* trigonal CdBeO2 (space group No. 156): ML-r²SCAN zero-point vibrational energy 76 meV atom⁻¹
* hexagonal Ag2Bi2Al2O3Cl8 (space group No. 190): ML-r2SCAN+rVV10 zero-point vibrational energy 41 meV atom⁻¹
* monoclinic SrCa5As2Se9 (space group No. 12): ML-r²SCAN zero-point vibrational energy 25 meV atom⁻¹
* monoclinic TlCrV2O7 (space group No. 14): ML-r2SCAN+U zero-point vibrational energy 71 meV atom⁻¹
* monoclinic Li5Zr2F13 (space group No. 12): ML-r²SCAN zero-point vibrational energy 58 meV atom⁻¹
* CsEr2Ag2P3O12 (space group R-3m): ML-r²SCAN zero-point vibrational energy 77 meV atom⁻¹
* Ba2LaAg5O6 (space group C2/m): ML-r²SCAN zero-point vibrational energy 38 meV atom⁻¹
* monoclinic Sr2GeIrO6 (space group No. 14): ML-r²SCAN zero-point vibrational energy 58 meV atom⁻¹
* tetragonal Na6WN4 (space group No. 137): ML-r²SCAN zero-point vibrational energy 54 meV atom⁻¹
* cubic SrTc6 (space group No. 221): ML-r²SCAN zero-point vibrational energy 29 meV atom⁻¹
* Zr7Zn9Ga14Cu3O47 (space group Cc): ML-r²SCAN zero-point vibrational energy 66 meV atom⁻¹
* orthorhombic Be2MgSbAs (space group No. 36): ML-r2SCAN+rVV10 zero-point vibrational energy 50 meV atom⁻¹